Machine-learning estimates, not calculations

Within surrogate HSE06, a copper atom at an interstitial site beside a Ta_W substitution in bulk 2H-WS2 is found to have a pair binding energy for a Fermi level at the valence band's top of 0.64 eV.
Within ML-predicted HSE06, a nearest-neighbor pair of a Si vacancy and Ga substituting for O in zircon-type ZrSiO4 is found to have a defect-pair binding energy for Ga_O(+3) + v_Si(0) → Ga_O–v_Si(+3) of 7.35 eV.
A complex of beryllium replacing a silicon atom and niobium in place of one silicon atom in quartz (SiO2) [P3221] was studied in ML-HSE06, where its equilibrium binding energy at the valence band's top equals 0.61 eV.
Within estimated HSE06, one H atom in an interstitial position next to Cd substituting for C in 4H-SiC is found to have a fixed-charge binding energy (q = +1) of 1.49 eV.
Within ML-HSE06, Te in place of one O atom paired with a Cu atom at an interstitial site in monoclinic HfO2 (remark: shallow levels aren't counted) is found to have a E(+6/+4) − E_VBM of 0.88 eV.
Within ML-predicted HSE06, Mn on Hf's site next to a vacancy of Zr in Hf0.5Zr0.5O2 in hafnia's polar orthorhombic form, with Hf and Zr in alternate (001) planes (remark: shallow levels aren't counted) is found to have a transition level above valence band (-5/-6) of 3.55 eV.
An extra O atom between lattice sites in the first coordination shell of P at a site normally held by O in bixbyite In2O3 was studied in surrogate HSE06 (remark: shallow levels aren't counted), where its ε(+5/+3) − E_V equals 0.95 eV.
Within surrogate HSE06, a complex of Cl at a N site and O in place of one N atom in wurtzite AlN is found to have a charge-conserving binding energy for Cl_N(0) + O_N(+1) → Cl_N–O_N(+1) of 1 eV.
Within estimated HSE06, the Se-on-O substitution and Te substituting for O on neighbouring sites in wurtzite ZnO is found to have a binding energy (positive if they attract) (between neutral defects) of 0.07 eV.
Within surrogate HSE06, As on Ga's site next to Zr on Ga's site in zinc-blende GaAs (remark: shallow levels aren't counted) is found to have a +2/+1 thermodynamic level below the CBM of 0.92 eV.
The Sn_Y-V_Y pair in bixbyite Y2O3 was studied in estimated HSE06, where its energy lowering upon pairing, Sn_Y(+1) + v_Y(0) → Sn_Y–v_Y(+1) equals 0.75 eV.
The La-on-Al substitution paired with a single In atom replacing Al at nearest-neighbour distance in α-Al2O3 [R-3c] was studied in ML-predicted HSE06 (remark: shallow levels aren't counted), where its ε(+2/+1) referenced to the valence band edge equals 0.34 eV.
Within ML-predicted HSE06, B on C's site next to Se on C's site in cubic diamond (C) is found to have a pair binding energy at total charge +1 of 2.94 eV.
Within ML-predicted HSE06, aluminum replacing a germanium atom paired with a C_i interstitial in α-quartz GeO2 is found to have a charge-conserving binding energy for Al_Ge(-1) + C_i(+2) → Al_Ge–C_i(+1) of 2.5 eV.
Substitutional Ti on the Zr site as a nearest neighbour of Ti at a site normally held by Zr in monoclinic ZrO2 was studied in ML-predicted HSE06, where its pair binding energy at total charge -1 equals 0.14 eV.
Substitutional Cd on the Ga site adjacent to Mo on the Ga sublattice in wurtzite GaN [P63mc] was studied in ML-HSE06 (remark: shallow levels aren't counted), where its ε(0/-1) − E_V equals 2.97 eV.
Within ML-predicted r2SCAN, Pt hopping via vacancies in Rh [Fm-3m] (fcc, on Rh's site, paired with a vacancy of Rh) is found to have a rate-limiting migration barrier of 1.91 eV.
Within surrogate HSE06, the nearest-neighbour pair of the Ti interstitial and the Zn_Ti substitutional defect in rutile (TiO2) is found to have a binding energy (positive if they attract) (Zn_Ti(-2) + Ti_i(+3) → Zn_Ti–Ti_i(+1)) of 0.93 eV.
Within surrogate HSE06, Ga on In's site next to Nb on In's site in zinc-blende InP (remark: shallow levels aren't counted) is found to have a E(+1/0) − E_VBM of 1.03 eV.
A nearest-neighbor pair of Zr on the Ga site and Sr on the Ga site in monoclinic Ga2O3 was studied in surrogate HSE06, where its complex binding energy, Sr_Ga(-1) + Zr_Ga(+1) → Sr_Ga–Zr_Ga(0) equals 0.5 eV.
The nearest-neighbour configuration of the In-on-Mo substitution and substitutional Re on the Mo site in bulk 2H-MoS2 was studied in ML-predicted HSE06 (remark: shallow levels aren't counted), where its 0/-1 thermodynamic level (from VBM) equals 0.05 eV.
Within surrogate HSE06, vacancy-mediated I diffusion in BN [F-43m] (zinc-blende, on N's site, paired with a vacancy of N, charge +3) is found to have a migration barrier of 7.3 eV.
Within ML-estimated HSE06, the first-neighbour pair formed by the Nb-on-La substitution and substitutional Se on the O site in A-La2O3 is found to have a complex binding energy for total charge +6 of -0.01 eV.
The 1NN complex of the C-on-Ge substitution with Zn substituting for Ge in germanium was studied in surrogate HSE06, where its stabilization energy of the pair in C_Ge(0) + Zn_Ge(-2) → C_Ge–Zn_Ge(-2) equals 0.4 eV.